| compound | symmetry | system | functional | remark | result |
|---|---|---|---|---|---|
| Ni2HfO4 (01-1) surface | P1, No. 1 | - | ML-r²SCAN | - | IP 5.15 eV |
| rhombohedral Ba3Nb2O8(0001)/tetragonal WO3(001) | - | - | ML-r²SCAN+rVV10 | this method failed a lab check | interfacial work of separation 0.31 J/m² |
| fcc Cu(110) on top of orthorhombic MgSiN2(010) | - | - | ML-r²SCAN+rVV10 with HSE06 band edges | this method failed a lab check | barrier height ΦBn 2.95 eV |
| LiPtO2(PO4)·4H2O | P4/n | - | ML-r²SCAN and r²SCAN+rVV10 | - | static dielectric constant 5.63 |
| KTlPu2Br8 | P2/m, No. 10 | missing potassium atom | ML-r²SCAN+rVV10 with HSE06 band edges | further charges may be stable | (0/1-) level relative to the valence band maximum 1.02 eV |
| β-AlGaO3/β-Al0.75Ga1.25O3 on β-Al0.75Ga1.25O3(−201) | - | - | an ML model of a dielectric-dependent hybrid+SOC | this method failed a lab check | valence band lineup (first layer measured from the second layer) -0.08 eV |
| V3Pt/4H-SiC(000-1) interface | - | - | ML-r²SCAN | - | γ_int 1.75 J/m² |
| Cr2MgP5 | I4/mmm, No. 139 | - | ML-r²SCAN | - | K0 105 GPa |
| Zr2CuSi | P21/m | (10-2) surface | ML-r²SCAN | - | work function φ 3.66 eV |
| TiTaPd2 | P4/mmm | neutral Ti vacancy, Ti-rich | ML-r²SCAN | - | formation enthalpy 2.34 eV |
| Li2Ga | Cmcm, No. 63 | - | ML-r²SCAN | - | electrical resistivity at 300 K 16.5 micro-ohm cm |
| In5Ge5Si5SbP4 | Pmn2_1, No. 31 | - | ML-r²SCAN+rVV10 | - | static dielectric constant 14.1 |
| Lu0.7Si0.3O1.65 gate dielectric on InAlAs2 | - | - | ML-r²SCAN with hybrid band edges | a learned potential made the glass; this method failed a lab check | conduction band offset (CBO, the insulator relative to the semiconductor) 2.12 eV |
| Li2Hf3Be3B4C12 | Cm | (11-1) surface | ML-r²SCAN | - | work function φ 3.96 eV |
| ferroelectric orthorhombic HfO2(110)/B3 AlSb(110) | - | - | ML-r²SCAN+rVV10 | this method failed a lab check | interfacial work of separation 1.18 J/m² |
| monoclinic BiVO4(11-1) on top of orthorhombic Ba2In2O5(100) | - | - | ML-r²SCAN+rVV10 with HSE06 band edges | - | valence band lineup (film measured from the substrate) -1.24 eV |